Surrogate-model predictions

diamond-cubic germanium, Mn interstitial defect complexed with a substitutional Si atom | ML-estimated HSE06 hybrid DFT (remark: shallow levels aren't counted) | transition level above valence band (+1/0) 0.6 eV